Crystal  Space group  Theory  Magnitude of the piezoelectric charge constant under hydrostatic pressure [pC/N]
hexagonal BP  P6₃mc, no. 186  ML-r2SCAN meta-GGA  0.1
cubic MgSe  F4̄3m, no. 216  ML-r2SCAN+rVV10 and r2SCAN  0.0
ZnMnFe4Se8  F-43m  ML-r2SCAN+U and HSE06  0.0
Y6MgTi2S14  P3  ML-r2SCAN meta-GGA  7.6
tetragonal BaMnO₂  I4̄2d, no. 122  ML-r2SCAN+U and HSE06  0.2
trigonal Tl₆Ga₃Hg₃Te₄I₁₃  P3m1, no. 156  ML-r2SCAN+rVV10 and r2SCAN  3.2
Ga2SnTe  I-42d  ML-r2SCAN+rVV10 and r2SCAN  0.0
tetragonal Li₄CoFeS₄  I4̄, no. 82  ML-r2SCAN meta-GGA  0.2
monoclinic BaSr₃C₂O₈  P2₁, no. 4  ML-r2SCAN meta-GGA  0.8
Cu3NbTe3S  R3m  ML-r2SCAN meta-GGA  2.0
orthorhombic La₂O(CO₃)  P2₁2₁2₁, no. 19  ML-r2SCAN meta-GGA  0.0
PbB2O3F2  P31m  ML-r2SCAN meta-GGA  22.1
ZnNd2Se4  I-42d  ML-r2SCAN+rVV10 and r2SCAN  0.0
orthorhombic Sr₂CaP₂  Cmc2₁, no. 36  ML-r2SCAN+rVV10 and r2SCAN  1.5
cubic MgZn₃S₄  P4̄3m, no. 215  ML-r2SCAN+rVV10 and r2SCAN  0.0
Ni3Sr9Al4O16F4  P422  ML-r2SCAN meta-GGA  0.0